Machine-learning estimates, not calculations

Within estimated DFT-HSE06, Li on Hf's site next to W on Hf's site in HfO2 (Pca21) is found to have a binding energy (positive if they attract) (Fermi level at the host's own trapped hole's level) of 0.14 eV.

Within ML-DFT-HSE06, Re on In's site next to a vacancy of In in bixbyite In2O3 (Ia-3) is found to have a binding energy (positive if they attract) (Re_In(+3) + v_In(0) → Re_In–v_In(+3)) of 1.58 eV.

Within ML-estimated DFT-HSE06, an Y atom occupying a Ga lattice site next to a P atom occupying a N lattice site in wurtzite GaN (No. 186) is found to have a binding energy (positive if they attract) (P_N(+1) + Y_Ga(0) + 3 h⁺ → P_N–Y_Ga(+4)) of 0.2 eV.

Within ML-DFT-r2SCAN, interstitial O diffusion in SiC (No. 216) (3C, +2 charge state) is found to have a migration barrier of 3.56 eV.

Te on Si's site next to interstitial Mn in diamond cubic Si (Fd-3m) was studied in ML-estimated DFT-HSE06 (remark: shallow levels aren't counted), where its transition level above valence band (+2/+1) equals 0.3 eV.

Interstitial Ru diffusion in ZrO2 (No. 137) (tetragonal, neutral) was studied in surrogate DFT-r2SCAN, where its migration barrier equals 1.83 eV.

The Li interstitial next to the Be interstitial in β-Ga2O3 (No. 12) was studied in ML-DFT-HSE06, where its binding energy (positive if they attract) (Fermi level at mid-gap) equals -0.56 eV.

Within ML-DFT-HSE06, the Ni interstitial next to a Si atom occupying an Al lattice site in corundum (Al2O3) (remark: shallow levels aren't counted) is found to have a transition level below conduction band (+2/+1) of 4.36 eV.

An O-on-Hf antisite defect next to a Cl atom occupying an O lattice site in HfSiO4 (No. 141) was studied in ML-DFT-HSE06 (remark: shallow levels aren't counted), where its transition level below conduction band (-2/-3) equals 2.41 eV.

A vacancy on the Si sublattice next to a B atom occupying a Si lattice site in alpha-quartz SiO2 was studied in ML-estimated DFT-HSE06, where its binding energy (positive if they attract) (B_Si(-1) + v_Si(-2) → B_Si–v_Si(-3)) equals -0.6 eV.